According to ML-r2SCAN meta-GGA, PdRb$_2$TeS (Imm2) has a mean linear CTE at 300 K of 19.6 ppm/°C.
According to ML-r2SCAN meta-GGA, Rh$_2$SrSe$_4$ (P$\bar{6}$) has a mean linear CTE at 300 K of 11.0 ppm/°C.
At the ML-r2SCAN, quasi-harmonic to first order level, Ru$_2$CeP$_2$ (I4/mmm) shows an α$_V$/3 at 300 K (r2SCAN) of 8.5 ppm/°C.
According to ML-r2SCAN meta-GGA, Pd$_7$Ta$_6$ (I4$_1$32) has a mean linear CTE at 300 K of 8.2 ppm/°C.
According to ML-r2SCAN meta-GGA, CuBa$_2$Ge (R3m) has a mean linear CTE at 300 K of 18.1 ppm/°C.
According to ML-r2SCAN, quasi-harmonic to first order, ScB$_3$N$_4$ (Cm) has an α$_V$/3 at 300 K (r2SCAN) of 3.1 ppm/°C.
According to ML-r2SCAN, quasi-harmonic to first order, kesterite ZnAg$_2$SiSe$_4$ has an α$_V$/3 at 300 K (r2SCAN) of 7.5 ppm/°C.
According to ML-r2SCAN, quasi-harmonic to first order, HfTiW2Bi3 (P-6m2) has an α$_V$/3 at 300 K (r2SCAN) of 9.6 ppm/°C.
According to ML-r2SCAN, quasi-harmonic to first order, Y$_2$LaCa$_3$As$_6$ (R$\bar{3}$) has an α$_V$/3 at 300 K (r2SCAN) of 12.1 ppm/°C.
At the ML-r2SCAN, quasi-harmonic to first order level, Rh$_2$AgCu$_{12}$Er$_3$ (F$\bar{4}$3m) shows an α$_V$/3 at 300 K (r2SCAN) of 13.5 ppm/°C.
At the ML-r2SCAN, quasi-harmonic to first order level, Ce$_2$CuCaO$_6$ (Cmmm) shows an α$_V$/3 at 300 K (r2SCAN) of 11.2 ppm/°C.
At the ML-r2SCAN, quasi-harmonic to first order level, ThPt$_2$S$_4$ (I4$_1$/a) shows an α$_V$/3 at 300 K (r2SCAN) of 6.1 ppm/°C.
At the ML-r2SCAN+rVV10, quasi-harmonic to first order level, Zn$_5$Dy$_5$Rb$_2$Cs$_3$Se$_{15}$ (P$\bar{1}$) shows an α$_V$/3 at 300 K (r2SCAN) of 15.9 ppm/°C.
According to ML-r2SCAN+rVV10, Te$_4$PdRh (P$\bar{1}$) has a mean linear CTE at 300 K of 11.5 ppm/°C.
According to ML-r2SCAN, quasi-harmonic to first order, LuBi3O6 (Pc) has an α$_V$/3 at 300 K (r2SCAN) of 9.0 ppm/°C.
According to ML-r2SCAN, quasi-harmonic to first order, Li6SeO6 (R-3) has an α$_V$/3 at 300 K (r2SCAN) of 19.8 ppm/°C.
According to ML-r2SCAN, quasi-harmonic to first order, BiTiY (F$\bar{4}$3m) has an α$_V$/3 at 300 K (r2SCAN) of 11.1 ppm/°C.
According to ML-r2SCAN meta-GGA, MgTi3GeTeO12 (P42/mnm) has a mean linear CTE at 300 K of 5.8 ppm/°C.
At the ML-r2SCAN meta-GGA level, Al$_8$As$_7$P (F$\bar{4}$3m) shows a mean linear CTE at 300 K of 4.3 ppm/°C.
According to ML-r2SCAN, quasi-harmonic to first order, GaVO$_2$ (R$\bar{3}$m) has an α$_V$/3 at 300 K (r2SCAN) of 10.3 ppm/°C.
At the ML-r2SCAN meta-GGA level, MgSeO3 (C2/c) shows a mean linear CTE at 300 K of 12.5 ppm/°C.
At the ML-r2SCAN, quasi-harmonic to first order level, LiAs (Pnma) shows an α$_V$/3 at 300 K (r2SCAN) of 26.8 ppm/°C.
According to ML-r2SCAN, quasi-harmonic to first order, Dy2Nb4TeN3 (R-3m) has an α$_V$/3 at 300 K (r2SCAN) of 7.4 ppm/°C.
According to ML-r2SCAN meta-GGA, Y$_2$LaGe$_2$ (P$\bar{3}$1m) has a mean linear CTE at 300 K of 10.3 ppm/°C.